crystal	space group	theory	imaginary part of the dielectric constant at a wavelength of 633 nm
orthorhombic Bi<sub>6</sub>CuCa<sub>5</sub>	Cmmm, no. 65	ML-r²SCAN	8
tetragonal Pd<sub>3</sub>SrAs	P4/nmm, no. 129	ML-r²SCAN	18
orthorhombic Ag<sub>7</sub>Ga<sub>3</sub>CaAs<sub>2</sub>	Imm2, no. 44	ML-r²SCAN	21
hexagonal Sn<sub>7</sub>NiCr<sub>2</sub>Ti<sub>15</sub>	P6<sub>3</sub>/mmc, no. 194	ML-r²SCAN	21
orthorhombic ZnPtTi	Cmcm, no. 63	ML-r²SCAN	23
rhombohedral Ca<sub>21</sub>Mg<sub>7</sub>Co<sub>3</sub>Si<sub>5</sub>W<sub>7</sub>	R3m, no. 160	ML-r²SCAN	14
orthorhombic Ca<sub>4</sub>SiN	Cmcm, no. 63	ML-r2SCAN+rVV10	8
orthorhombic Au<sub>2</sub>Y<sub>7</sub>Te<sub>2</sub>	Imm2, no. 44	ML-r²SCAN	13